Values estimated by a neural network for real and hypothetical materials.

| formula | space group | method | R at λ = 633 nm [%] |
|---|---|---|---|
| Rh3Cu2Ca | P-3m1 | ML-DFT (r2SCAN) | 66.2 |
| MnBe2Al4 | Cmcm | ML-DFT (r2SCAN) | 63.6 |
| Zr3Sn | Pm-3n | ML-DFT (r2SCAN) | 57.6 |
| CaScGe | P4/nmm | ML-DFT (r2SCAN) | 44.4 |
| Y2Zr6Al10Ru8Au | P4mm | ML-DFT (r2SCAN) | 50.5 |
| SrRuCuP | P4/nmm | ML-DFT (r2SCAN) | 46.6 |
| SnIn7 | P-43m | ML-DFT (r2SCAN) | 89.2 |
| NdMg2Pd9 | P4/mmm | ML-DFT (r2SCAN) | 50.3 |
| Rh3Mg4Ga4 | Immm | ML-DFT (r2SCAN) | 55.9 |
| Zr6TiVP6Pd3 | Amm2 | ML-DFT (r2SCAN) | 52.2 |
| AgNiSn2 | Cmcm | ML-DFT (r2SCAN) | 62.8 |
| TiBSi | P-62m | ML-DFT (r2SCAN) | 52.5 |
| Zr3Co2Hf | Cmmm | ML-DFT (r2SCAN) | 52.9 |
| BaMg4As2 | C2/m | ML-r2SCAN+rVV10 | 39.8 |
| BaCaRu2Si4 | Pm | ML-DFT (r2SCAN) | 41.7 |
| Cs2YFeBi | P4/mmm | ML-r2SCAN+rVV10 | 34.0 |